Output of a DFT surrogate for possibly hypothetical materials (not calculations).

Gd8AlGa3O18 (Cc) was studied in ML-r²SCAN, quasi-harmonic to first order, where its direction-averaged linear expansion coefficient α_L(300 K) computed with the r2SCAN functional equals 7.7 10⁻⁶/K.
Within ML-r²SCAN, quasi-harmonic to first order, W7Cu10 (Cmce) is found to have a direction-averaged linear expansion coefficient α_L(300 K) computed with the r2SCAN functional of 9.1 10⁻⁶/K.
MnPd3In (C2/c) was studied in ML-r2SCAN, where its average linear thermal expansion coefficient at 300 K equals 13.8 10⁻⁶/K.
Within ML-r2SCAN, perovskite SrCeO3 is found to have an average linear thermal expansion coefficient at 300 K of 9.1 10⁻⁶/K.
Within ML-r²SCAN+rVV10, quasi-harmonic to first order, In16GeAs15 (I-43m) is found to have a direction-averaged linear expansion coefficient α_L(300 K) computed with the r2SCAN functional of 5.1 10⁻⁶/K.
AlSn (Pm-3m) was studied in ML-r²SCAN, quasi-harmonic to first order, where its direction-averaged linear expansion coefficient α_L(300 K) computed with the r2SCAN functional equals 23.2 10⁻⁶/K.
Nb2O (P-3m1) was studied in ML-r2SCAN, where its average linear thermal expansion coefficient at 300 K equals 6.5 10⁻⁶/K.
Sc2GeSe4 (Fd-3m) was studied in ML-r²SCAN, quasi-harmonic to first order, where its direction-averaged linear expansion coefficient α_L(300 K) computed with the r2SCAN functional equals 10.5 10⁻⁶/K.